Surrogate-model predictions

ML-predicted r²SCAN predicts that interstitial vanadium diffusion in rhombohedral lithium tantalate (space group R3c) (charge state +5) has a migration barrier of 3.06 eV.